Estimated by a model fitted to DFT

crystal  space group  case  theory  result
indium phosphide  -  Cd_In–Liᵢ center  ML-HSE06  complex binding energy (> 0 is attractive) for (Cd_In-Liᵢ)⁰ formed from Cd_In⁻¹ + Liᵢ⁺¹ 0.43 eV
4H-SiC  P63mc  Ag on C's site next to a vacancy of Si  ML-HSE06  complex binding energy (> 0 is attractive) for n-type limit, E_F = E_c 1.7 eV